Q: What does ML-r2SCAN give for FrHg3F9 in P6/mmm?
A: The ε2 at 5 eV excluding the intraband (Drude) term is 0.809.

Task: estimate the ML-r2SCAN result for Hf3Cu2Ga4 in Fm-3m.
Answer: reflectance (λ = 650 nm) 51.0 %

Task: estimate the ML-r2SCAN result for BVO4 in P3121 (at 300 K).
Answer: frequency ω at which the normalized cumulative κL reaches 50% 71.8 1/cm

Task: estimate the ML-r2SCAN result for orthorhombic BaSrV₂S₇ in No. 19.
Answer: conduction-band Fröhlich electron–phonon coupling constant 4.2

Task: estimate the ML-r2SCAN+rVV10 result for rhombohedral ZnPtO₃ in No. 161.
Answer: estimated smallest valence-to-conduction band separation at the same k-point 1.41 eV

Task: estimate the ML-r2SCAN result for Zr2GeRu5P2 in P1.
Answer: ε2 at 0.5 eV excluding the intraband (Drude) term 24.7

Q: What does ML-r2SCAN + spin-orbit coupling give for monoclinic C₇H₇SrVO₆ in No. 15?
A: The r2SCAN band gap with spin-orbit coupling is 2.70 eV.

Task: estimate the ML-r2SCAN result for monoclinic ZrAl₆Mo₃ in No. 11.
Answer: unscreened intraband plasma energy 2.46 eV

Q: What does ML-r2SCAN give for Sc4NiZn3 in P4/mmm?
A: The 66 component of the elastic stiffness tensor in Voigt notation is 66.8 GPa.

Q: What does ML-r2SCAN+rVV10 and r2SCAN give for monoclinic YBiSe₃ in No. 11?
A: The dimensionless Fröhlich hole–phonon coupling constant is 1.67.

Task: estimate the ML-r2SCAN result for tetragonal ZnHgS₂ in No. 122 (T = 300 K).
Answer: κL,c 1.07 W m-1 K-1

Q: What does ML-r2SCAN+rVV10 give for tetragonal PdSeBr₆ in No. 80?
A: The total magnetic moment per atom is 0.000 μ_B/atom.

Task: estimate the ML-r2SCAN result for tetragonal Nb₃Ga in No. 86.
Answer: CIELAB lightness 80.5

Q: What does ML-r2SCAN give for Y3CAs in Cmcm?
A: The E_coh (SOC) is 5.48 eV/atom.

Q: What does ML-r2SCAN+rVV10 give for tetragonal Ba₂MgSc₃Bi₄ in No. 115?
A: The Fermi-level density of states is 0.529 per eV per atom.

Q: What does ML-r2SCAN with HSE06 band edges give for Hf vacancy in Ba3HfO5 in P4/ncc (in the growth that favours it most) (remark: further charges may be stable)?
A: The formation energy at the VBM for charge state +1 is 3.04 eV.